Within ML-r2SCAN, hexagonal TmRhSi (space group P6_3/mmc, no. 194) is found to have a G of 37.9 GPa. Within ML-r2SCAN, amorphous AlSiTiTaOx (Al:Si:Ti:Ta = 69:15:9:7) (remark: a learned potential made the glass) is found to have an εs of 9.3. BaF2 (111) on top of MgBe2N2 (0001) was studied in ML-r²SCAN+rVV10 with HSE06 band edges, where its hole barrier from BaF2 into MgBe2N2 equals -5.16 eV. Within ML-r²SCAN+rVV10, a neutral tantalum vacancy (VTa) in orthorhombic KAg2TaSe4 (space group Ama2, no. 40) (Ta-rich) is found to have a formation energy E_f of 4.84 eV. Within ML-r2SCAN, La in dilute solid solution in Al is found to have a solution enthalpy referenced to the pure solute element of 0.45 eV. Within ML-r²SCAN+rVV10, a (104) slab of orthorhombic LaNb3O8 (space group Amm2, no. 38) is found to have a vacuum work function of 3.52 eV. tetragonal Ir6Zn5Mo (space group I4/mcm, no. 140) was studied in ML-r2SCAN, where its free-carrier plasma frequency equals 4.32 eV. Co4Ge (space group I4/m) was studied in ML-r2SCAN, where its ΔHf equals 0.03 eV per atom. monoclinic V(SO4)2 (space group C2/m, no. 12) (at 300 K) was studied in ML-r²SCAN+U, where its isotopically pure lattice thermal conductivity equals 2.73 W/mK. Within ML-r2SCAN, trigonal MgPt2Ge (space group P-3m1, no. 164) is found to have a free-carrier plasma frequency of 6.39 eV. rhombohedral KPt3Fe7MoO16 (space group R3m, no. 160) was studied in ML-r²SCAN+U, where its estimated energy band gap equals 0.56 eV. Co3In on amorphous HfSiO4 with 4.5 O/nm² between them was studied in ML-r2SCAN (remark: a learned potential made the glass; this method failed a lab check), where its effective work function equals 4.96 eV. triclinic Cd8Ga8BiP7S8 (space group P1, no. 1) was studied in ML-r2SCAN (remark: without LO-TO splitting), where its highest optical phonon frequency at Γ equals 365 cm^-1. Within ML-r2SCAN, monoclinic Y3ZrZn2Sb2Ir4 (space group P2_1, no. 4) is found to have an estimated energy band gap of 0.00 eV. orthorhombic C3H12F3N (space group Pnma, no. 62) was studied in ML-HSE06, where its estimated energy band gap equals 9.37 eV. rhombohedral ScRhF6 (space group R-3, no. 148) was studied in ML-r2SCAN, where its bulk modulus B equals 26.9 GPa. Within ML-r²SCAN+rVV10 with HSE06 band edges, GaF3 (10-14) on top of AgInSe2 (101) is found to have a hole barrier from GaF3 into AgInSe2 of -5.71 eV. Within ML-HSE06 + SOC, the InxAl1−xAs (x = 0.125)–In0.5625Al0.3125Ga0.125As heterointerface, strained to GaAs (110) (remark: this method failed a lab check) is found to have a hole barrier from In0.125Al0.875As into In0.5625Al0.3125Ga0.125As of -0.48 eV. a crystalline PbWC2 electrode on HfO2, with 2 O/nm² at the interface was studied in ML-r2SCAN (remark: a learned potential made the glass; this method failed a lab check), where its effective work function equals 4.68 eV. Ag and Ga on each other's sites in Ag2Ga2SeS3 (space group C2) (charge: 0) was studied in ML-r2SCAN, where its formation energy of a close antisite pair equals 1.60 eV. R-3m KLuS2(0001) on Fm-3m Cs2GeF6(111) was studied in ML-r²SCAN+rVV10 (remark: this method failed a lab check), where its work of separation equals 0.41 J m-2. Within ML-r2SCAN, the (10-2) surface of LiRhH4 (space group P21/c) is found to have a surface energy of 0.42 J m-2. Within ML-r2SCAN, orthorhombic BaLa2O4 (space group Cmcm, no. 63) is found to have a lattice contribution to the thermal conductivity at room temperature (directional average, single isotope per element, r2SCAN + BTE) of 3.3 W/mK. monoclinic YAl15Ga5Fe13Ru3 (space group Cm, no. 8) was studied in ML-r2SCAN, where its ΔHf equals -0.32 eV per atom.